Estimates for ideal, clean interfaces

P6/mmm ThIr₅ (101̄0)/Pm3̄n Nb₃Sn (100) interface | ML-estimated r²SCAN+rVV10 | work of interfacial separation: 5.43 J/m^2
Pm3̄m NbO (100)/Fm3̄m GdSb (100) interface | ML-estimated r²SCAN+rVV10 | work of interfacial separation: 2.99 J/m^2
Pm-3m FeRh(110) on Fm-3m Pb(111) | ML-estimated r²SCAN+rVV10 | work of interfacial separation: 2.18 J/m^2
F4̄3m SiC (100)/I4̄2m Cu₂CdGeTe₄ (001) interface | ML-estimated r²SCAN+rVV10 | work of interfacial separation: 2.48 J/m^2
P6₃/mmc Co (0001)/Pmc2₁ ScAlN₂ (010) [wurtzite (10-10)] interface | ML-estimated r²SCAN+rVV10 (remark: this method failed a lab check: work of separation) | work of interfacial separation: 1.98 J/m^2
P3̄1c Ti₃O (0001)/Pnma BaSi₂O₅ (100) interface | ML-estimated r²SCAN+rVV10 (remark: this method failed a lab check: work of separation) | work of interfacial separation: 0.42 J/m^2
Fm3̄m HoTe (100)/F4̄3m GaN (100) interface | ML-estimated r²SCAN+rVV10 (remark: this method failed a lab check: work of separation) | work of interfacial separation: 2.71 J/m^2
Pm3̄m Ti₃AlN (100)/I4/m Hf₅Te₄ (110) interface | ML-estimated r²SCAN+rVV10 | work of interfacial separation: 1.57 J/m^2
Fd3̄m LaRu₂ (110)/P2₁/c Bi₂O₃ (101̄) interface | ML-estimated r²SCAN+rVV10 (remark: this method failed a lab check: work of separation) | work of interfacial separation: 1.94 J/m^2
Fm3̄m ScSe (100)/Fm3̄m RbF (100) interface | ML-estimated r²SCAN+rVV10 (remark: this method failed a lab check: work of separation) | work of interfacial separation: 0.53 J/m^2
P3̄m1 Li₂CeN₂ (0001)/P4₂/nmc ZrO₂ (101) interface | ML-estimated r²SCAN+rVV10 | work of interfacial separation: 1.29 J/m^2
Fddd Sc₂Se₃ (001)/Pnma Cd₂GeAs₄ (001) interface | ML-estimated r²SCAN+rVV10 | work of interfacial separation: 0.49 J/m^2
Fd3̄m ZnGa₂O₄ (110)/Pnma SrZrO₃ (001) interface | ML-estimated r²SCAN+rVV10 | work of interfacial separation: 2.65 J/m^2
P6₃/m Nb₃S₄ (101̄0)/Pm3̄n Mo₃Si (110) interface | ML-estimated r²SCAN+rVV10 | work of interfacial separation: 2.62 J/m^2
Sr (111) deposited on Li₃PO₄ (110) | ML-estimated r²SCAN+rVV10 (remark: this method failed a lab check: a work of adhesion's change between two substrates) | work of separation (WoS): 0.42 J/m^2
P213 CoSi(110) on Fm-3m Ag(110) | ML-estimated r²SCAN+rVV10 | work of interfacial separation: 2.1 J/m^2
Fm3̄m Co₂MnSi (110)/Pnma K₂SO₄ (100) interface | ML-estimated r²SCAN+rVV10 (remark: this method failed a lab check: work of separation) | work of interfacial separation: 0.32 J/m^2
R3̄c MgCO₃ (101̄4)/R3̄c ScBO₃ (101̄4) interface | ML-estimated r²SCAN+rVV10 | work of interfacial separation: 1.92 J/m^2
I4₁/amd Mo₂N (100)/Fd3̄m LiGa (111) interface | ML-estimated r²SCAN+rVV10 | work of interfacial separation: 1.86 J/m^2
Im3̄m Nb (110)/F4̄3m LiZnP (110) interface | ML-estimated r²SCAN+rVV10 (remark: this method failed a lab check: work of separation) | work of interfacial separation: 2.46 J/m^2
I4₁/amd Mo₂N (100)/Pc Ag₂ZnSiS₄ (010) interface | ML-estimated r²SCAN+rVV10 (remark: this method failed a lab check: work of separation) | work of interfacial separation: 1.37 J/m^2
Fm-3m KF(100) on Pnma SrTa2O6(001) | ML-estimated r²SCAN+rVV10 | work of interfacial separation: 0.79 J/m^2
Fm3̄m La (111)/Immm LiC (101) interface | ML-estimated r²SCAN+rVV10 (remark: this method failed a lab check: work of separation) | work of interfacial separation: 1.34 J/m^2
Fm-3m ErAs(100) on P6/mmm TaB2(10-11) | ML-estimated r²SCAN+rVV10 | work of interfacial separation: 1.62 J/m^2
R3̄m CdCN₂ (112̄0)/Cmc2₁ Bi₂GeO₅ (100) interface | ML-estimated r²SCAN+rVV10 | work of interfacial separation: 1.16 J/m^2
Cmcm VB (010)/F4̄3m InAs (100) interface | ML-estimated r²SCAN+rVV10 (remark: this method failed a lab check: work of separation) | work of interfacial separation: 3.07 J/m^2
R3̄m SrCN₂ (112̄0)/I4₁/a AgTcO₄ (112) interface | ML-estimated r²SCAN+rVV10 | work of interfacial separation: 0.92 J/m^2
Fdd2 Y₃Ge₅ (010)/Pm3̄m VTc (110) interface | ML-estimated r²SCAN+rVV10 | work of interfacial separation: 3.26 J/m^2
P4/mmm NbIr (110)/P4₂/mnm IrO₂ (110) interface | ML-estimated r²SCAN+rVV10 | work of interfacial separation: 4.31 J/m^2
P2₁2₁2₁ ZnO₂H₂ (001)/Pna2₁ BeSiN₂ (010) interface | ML-estimated r²SCAN+rVV10 | work of interfacial separation: 2.56 J/m^2
Pm3̄m CuAu₃ (100)/P4/nmm NdOBr (001) interface | ML-estimated r²SCAN+rVV10 (remark: this method failed a lab check: work of separation) | work of interfacial separation: 0.53 J/m^2
Os (0001) deposited on LiYF₄ (112) | ML-estimated r²SCAN+rVV10 (remark: this method failed a lab check: a work of adhesion's change between two substrates) | work of separation (WoS): 0.66 J/m^2